Estimated by a model fitted to DFT

ML-DFT-HSE06 gives Si on the N site neighboring Zr on the Al site in aluminum nitride a pair binding energy ((Si_N-Zr_Al)^{×} formed from Si_N′ + Zr_Al^{•}, energy released on pairing) of 1.03 eV.